Zr4RhAu5 in #123; ML-r²SCAN; mean sound speed 1.96 km s⁻¹